Within ML-r2SCAN+rVV10, the (001) surface plane of dysprosium oxychloride (Pmmn) (remark: 4f levels left out) is found to have an ionization energy of 8.1 eV.
The (120) surface plane of HgNa2O4Si (I-4) was studied in ML-DFT-r2SCAN, where its ionization energy equals 5.2 eV.
The (001) surface plane of MnO5Sr2Y (P-42m) was studied in ML-DFT-r2SCAN, where its ionization energy equals 3.3 eV.
The (211) surface plane of Ag2LiPSe4 (I-4) was studied in ML-DFT-r2SCAN, where its ionization energy equals 5.6 eV.